1. SrNi2GaGe (P4/nmm): ML-r2SCAN meta-GGA lowest plasmon frequency 13.7 eV
2. FeIrGaAl (F-43m): ML-r2SCAN meta-GGA solar absorptance at zero transmittance 43.4 %
3. TmGe₃Pt₄ (Cmc2₁, orthorhombic): ML-r2SCAN meta-GGA cell volume per atom 17.2 Å3/atom
4. Cu₄V₂O₉ (P2₁, monoclinic), H interstitial: ML-DD-RSH-CAM (remark: further charges may be stable) (0/+) defect level below the bottom of the conduction band 1.53 eV
5. MgMn2Ca2 (P4/mbm): ML-r2SCAN meta-GGA spin polarisation of the current 28 %
6. EuSnTeO6 (P312): ML-r2SCAN meta-GGA elastic stiffness constant C44 37.8 GPa
7. HgGaNSeF6 (P3): ML-HSE06+D3 net magnetic moment μ 0.000 μB per atom
8. LuNb₃O₉ (C2/c, monoclinic): ML-r2SCAN meta-GGA total intensity of the IR-active modes 19710 km/mol